ML estimates for materials that may not exist.

| Crystal | Symmetry | System | Theory | Remark | Result |
|---|---|---|---|---|---|
| Hf2Co2C3 (01-18) surface | R-3m, rhombohedral | - | ML-DFT (r2SCAN) | - | surface energy 1.78 J/m² |
| Nd2NiMnO6 | P21/c | (11-3) surface, from the bulk band edges | ML-r2SCAN+U | 4f levels left out | ionization energy 6.18 eV |
| GaTaNiAu | P4mm, tetragonal | - | ML-DFT (r2SCAN) | - | estimated band gap 0.00 eV |
| ScZrFeCu (331) surface | F-43m, cubic | - | ML-DFT (r2SCAN) | - | surface energy 1.70 J/m² |
| RbPaNpO6 | Imma, orthorhombic | - | ML-DFT (r2SCAN) | - | hole mass 26.7 m_e |
| CuAlSe2(101) (I-42d)/AgCl(110) (Fm-3m) interface | - | - | ML-r2SCAN+rVV10 with HSE06 band edges | - | valence offset (film less substrate) 1.22 eV |
| SThB (111) surface | P4/nmm, tetragonal | - | ML-r2SCAN+rVV10 | - | work function 2.74 eV |
| LaGaO3/KxAg1−xTaO3 (x = 0.5) on a (001) PbZr0.5Ge0.5O3 substrate | - | - | an ML model of a dielectric-dependent hybrid + SOC | this method failed a lab check | electron barrier from the first layer into the second -1.70 eV |
| amorphous Si96Sr4 oxide | - | - | ML-DFT (r2SCAN) | a learned potential made the glass | formation energy -2.94 eV/atom |
| PrSi3O7 (110) surface | P4_2/mnm, tetragonal | - | ML-RPBE | - | adsorption energy of H by RPBE -0.30 eV |
| melt-quenched amorphous As-S-Ge (38 at.% S and 23 at.% Ge, balance As) | - | - | ML-r2SCAN+D3 | a learned potential made the glass | estimated gap without tail states 1.62 eV |
| CoMnCr2O6 | R3 | - | ML-hybrid DFT (HSE06) | - | electronic permittivity 6.32 |
| melt-quenched amorphous Si-Al-Sr-O (cation ratio Si:Al:Sr = 81:12:7) | - | - | ML-DFT (r2SCAN) | a learned potential made the glass | static dielectric constant 4.83 |
| CuGe8Sb2N4F5 | P6_3/mmc, hexagonal | - | ML-DFT (r2SCAN) | - | bulk modulus 41.1 GPa |
| Bi in hcp Co at 750 K | - | - | ML-DFT (r2SCAN) | - | free energy of segregation to grain boundaries -0.95 eV |
| V6Sn5 | P6_3/mmc, hexagonal | vanadium vacancy (v_{V}) diffusion, path: the easiest | ML-r2SCAN on a learned potential's paths | - | migration barrier 1.61 eV |
| NaLi2Y2Zr4C8 | P3m1 | - | ML-DFT-PBEsol | - | formation energy -0.41 eV per atom |
| V2ZnAl | P4/mmm, tetragonal | - | ML-DFT (r2SCAN) | - | formation energy -0.23 eV per atom |
| Cr2Ni19Sn8RhO42 (110) surface | Pmc2_1, orthorhombic | - | ML-r2SCAN+U | - | ionization energy 5.35 eV |
| Ca3ScN3 | P2_1/c, monoclinic | - | ML-hybrid DFT (HSE06) | - | formation energy -1.10 eV per atom |
| ordered In0.25Ga0.75Sb | P-43m, cubic | - | ML-DFT (r2SCAN) | - | electron effective mass 0.050 electron masses |
| melt-quenched amorphous tin gallium zirconium oxide (Sn0.63Ga0.21Zr0.16O1.895) | - | - | ML-r2SCAN+rVV10 | a learned potential made the glass | Young's modulus 131 GPa |
| Mn3Ti3Sn2O16 | Cm, monoclinic | - | ML-DFT (r2SCAN) | - | shear modulus 72 GPa |
| BaSc12Al6N9 (11-22) surface | P-31m, trigonal | - | ML-DFT (r2SCAN) | - | surface energy 1.17 J/m² |
| P-1 HfZrO4(101) [baddeleyite (-101)] on Pm-3m BaSnO3(100) | - | - | ML-r2SCAN+rVV10 with HSE06 band edges | - | valence offset (film less substrate) 0.05 eV |
| CuMo4Ir2Rh | P-31m | neutral Rh vacancy, Rh-rich | ML-DFT (r2SCAN) | - | formation energy 2.71 eV |
| SrCu2Sb2 (101) surface | I4/mmm, tetragonal | - | ML-r2SCAN+rVV10 | - | surface energy 0.63 J/m² |
| Ir(111) on Si-terminated V3Si(111) | - | - | ML-r2SCAN+rVV10 | this method failed a lab check | work of separation 4.91 J/m² |
| melt-quenched amorphous aluminum hafnium barium oxide (Al0.42Hf0.29Ba0.29O1.5) | - | - | ML-r2SCAN+rVV10 | a learned potential made the glass | Young's modulus 82 GPa |
| Rb4MgF6 | R-3c | - | ML-hybrid DFT (HSE06) | - | estimated band gap 7.89 eV |
| largely disordered Ca3Ir on amorphous ZrO2 | - | - | ML-DFT (r2SCAN) | a learned potential made the glass | unrelaxed work of separation 3.67 J/m² |
| Mn3SbN | I4/mcm, tetragonal | - | ML-DFT (r2SCAN) | - | formation energy -0.34 eV per atom |